Approximate values from a learned model

ML-r²SCAN+rVV10 gives non-crystalline 80Al2O3–20Ga2O3 (mol%) (remark: a learned potential made the glass) a formation energy of -2.96 eV/atom.
ML-r²SCAN+rVV10 predicts that amorphous Co40Si35Fe25 oxide (remark: a learned potential made the glass) has a formation energy of -2.34 eV/atom.
ML-r²SCAN+rVV10 predicts that amorphous H43C33Si24 at 1.849 g/cm³ (remark: a learned potential made the glass) has a formation energy of -0.01 eV/atom.
ML-r²SCAN+rVV10 predicts that non-crystalline 50SiO2–45.8HfO2–4.2Al2O3 (mol%) (remark: a learned potential made the glass) has a formation energy of -3.28 eV/atom.
ML-r²SCAN+rVV10 gives amorphous In45Al41Sn9Zn5 oxide (remark: a learned potential made the glass) a formation energy of -2.34 eV/atom.
ML-r²SCAN+rVV10 gives amorphous Ag18Ga21Se61 (remark: a learned potential made the glass) a formation energy of -0.31 eV/atom.
ML-r²SCAN+rVV10 predicts that non-crystalline 70.1SiO2–25.3La2O3–4.5P2O5 (mol%) (remark: a learned potential made the glass) has a formation energy of -3.29 eV/atom.
ML-r²SCAN+rVV10 predicts that non-crystalline 27.4Al2O3–44.6ZrO2–28TiO2 (mol%) (remark: a learned potential made the glass) has a formation energy of -3.41 eV/atom.
ML-r²SCAN+rVV10 gives amorphous C35H65 at 2.461 g/cm³ (remark: a learned potential made the glass) a formation energy of 0.01 eV/atom.
ML-r²SCAN+rVV10 predicts that non-crystalline Si39Ge61 (remark: a learned potential made the glass) has a formation energy of 0.19 eV/atom.
ML-r²SCAN+rVV10 gives amorphous La58Nb26Si16 oxide (remark: a learned potential made the glass) a formation energy of -3.45 eV/atom.
ML-DFT (r2SCAN) predicts that a-Zr53Al29Ni18 (remark: a learned potential made the glass) has a formation energy of -0.31 eV/atom.
ML-DFT (r2SCAN) predicts that amorphous Hf85W15 (remark: a learned potential made the glass) has a formation energy of 0.19 eV/atom.
ML-DFT (r2SCAN) gives a-Co64B26P10 (remark: a learned potential made the glass) a formation energy of -0.08 eV/atom.
ML-r²SCAN+rVV10 predicts that amorphous B70W8Si14C8 at 2.201 g/cm³ (remark: a learned potential made the glass) has a formation energy of 0.25 eV/atom.
ML-r²SCAN+rVV10 predicts that non-crystalline 72CaO–22.2SrO–5.8La2O3 (mol%) (remark: a learned potential made the glass) has a formation energy of -2.99 eV/atom.
ML-r²SCAN+rVV10 predicts that non-crystalline 48.1In2O3–29.6SnO2–22.2ZrO2 (mol%) (remark: a learned potential made the glass) has a formation energy of -2.08 eV/atom.
ML-r²SCAN+rVV10 predicts that non-crystalline 87ZrO2–9TiO2–4ZnO (mol%) (remark: a learned potential made the glass) has a formation energy of -3.59 eV/atom.
ML-r²SCAN+rVV10 gives non-crystalline 79.5HfO2–17Ta2O5–3.5SiO2 (mol%) (remark: a learned potential made the glass) a formation energy of -3.49 eV/atom.
ML-r²SCAN+rVV10 predicts that a-Sb10Ge10Ba80 (remark: a learned potential made the glass) has a formation energy of -0.42 eV/atom.
ML-r²SCAN+rVV10 predicts that amorphous Si78B8N8Ba6 oxynitride with 63% N (remark: a learned potential made the glass) has a formation energy of -1.62 eV/atom.
ML-r²SCAN+rVV10 gives non-crystalline 57.1In2O3–10.9Ga2O3–21.8WO3–10.1SnO2 (mol%) (remark: a learned potential made the glass) a formation energy of -1.89 eV/atom.
ML-DFT (r2SCAN) gives a-Mg76B13Si11 (remark: a learned potential made the glass) a formation energy of 0.05 eV/atom.
ML-r²SCAN+rVV10 gives non-crystalline 28La2O3–48.5BaO–23.5Ta2O5 (mol%) (remark: a learned potential made the glass) a formation energy of -3.41 eV/atom.